In place of calculations or measurements, all entries below give a machine-learned model's estimate of what the named method would yield. Some random noise has been added.

Estimated segregation energy (final minus initial energy as the dopant leaves the semiconductor interior for the best interface site) for a single Te atom replacing Ge at the interface of Ni2Si on Ge(111) (remark: an idealized interface) (surrogate r2SCAN): -1.9 eV.
Checked the surrogate r2SCAN dopant segregation energy for substitutional Mg on the Si site located at the Si(001)/amorphous Ta0.9Nb0.1O2.5 boundary (remark: an idealized interface; a learned potential made the glass) and got -2.29 eV.
With exchange and correlation described by surrogate r2SCAN+rVV10, the work of adhesion (energy per area to part the interface into relaxed surfaces, leaving the impurity where the energy is lower) for the Pd(001)/Sr-ended SrSnO3(010) (orthorhombic perovskite structure) interface with N at an areal density of 4.6 nm^-2 (remark: this method failed a lab check: a work of adhesion's change between two substrates) is 0.85 J/m2.
The value we adopt for the surrogate r2SCAN interfacial work of separation (both surfaces relaxed, impurity retained by the one that binds it more strongly) of Cu(001)/fluorite-type CaF2(111) with an amount of O equivalent to 0.83 ML between film and substrate (remark: not checked against measurements) is about 0.45 J/m2.
According to surrogate HSE06, the pairing energy (isolated neutral defects minus neutral pair, positive if bound) for a defect pair in SiO2 (P3221) with an extra Zr atom between lattice sites next to Be on the Si sublattice equals about 9.8 eV.
As for Mo at an interstitial site at the boundary between Ge(001) and a film of Pt5Ga3 (remark: an idealized interface), the segregation energy (energy change on moving the dopant from inside the semiconductor to its most stable interface site) with surrogate r2SCAN comes out at about -1.81 eV.
The surrogate r2SCAN data give the segregation energy (negative when the best interface site is more stable than a site inside the semiconductor) for Zn occupying one Si site at the boundary between Si(001) and a film of YRh2 (remark: an idealized interface) as about -1.6 eV.
The segregation energy obtained with surrogate r2SCAN for Pt on Si(001) with the Ni_i defect at the interface (remark: an idealized interface) is -1.0 eV.
We report the surrogate r2SCAN segregation energy per dopant atom for Ga on the Si sublattice at the junction of Mg and Si(111) (remark: an idealized interface) as -1.16 eV.
Estimated neutral-pair binding energy for Be at a site normally held by La immediately neighbouring the Mn_i defect in La2O3 (surrogate HSE06): 4.93 eV.
Within the surrogate HSE06 approximation, the binding energy (separated minus paired, all defects neutral) for the nearest-neighbour pair of the Pd_i defect and Re on the Al sublattice in zinc-blende AlAs takes the value 0.79 eV.
